Estimates, from a fitted model

Each compound, then its ML-estimated compression modulus [GPa]
Al4EuTb2: 62
H4C5O12 (P-3m1, no. 164): 14.4
BaF7NaZn2: 60
NbC0.9351Co0.0289: 292
BaEu2MnO5: 118
GaSb0.5P0.5 (F-43m, no. 216): 72
Ca0.97N1.8F0.2: 74
NiS1.68Se0.2: 89
La2P3Yb: 87
CdEuLa2S5: 66
CuAgO1.4Te0.6: 54
CoNb4S8 (P6_3/mmc, no. 194): 83
Bi10Nb3O25Ta: 74
Mo3NTm3 (Fd-3m, no. 227): 137
In4Sn3 (Fd-3m, no. 227): 42.4
Gd0.43La1.57Pt7: 182
AlMn2O4: 175
I4W: 15.6
FeWZr (P6_3/mmc, no. 194): 186
MoSi: 224
La3TaO7 (P-1): 124
Ce0.9Dy0.1: 22.1
NaSc3: 36.5
C2CoMo: 293